ML estimates for real and hypothetical materials:

With ML-r²SCAN+rVV10 with HSE06 band edges, we obtain for the Ti6O(0001)/AlSb(110) interface (remark: this method failed a lab check) an electron barrier of 0.82 eV. Calculations on the Zr(0001)/BeS(110) interface with ML-r²SCAN+rVV10 with HSE06 band edges (remark: this method failed a lab check) yield an electron barrier of 1.08 eV.